- amorphous Hf56Mg44 oxide: ML-r²SCAN+rVV10 (remark: a learned potential made the glass) density 7.4 g/cm3
- orthorhombic ZrNbBe2 (space group Amm2, orthorhombic): ML-r2SCAN predicted band gap Eg 0.0 eV
- monoclinic DyZrC3Se6 (space group P21/c, monoclinic): ML-r2SCAN formation enthalpy -0.7 eV/atom
- amorphous Ge19Sb6Te52Se23: ML-HSE06 (remark: a learned potential made the glass) predicted Eg (without band tails) 1.5 eV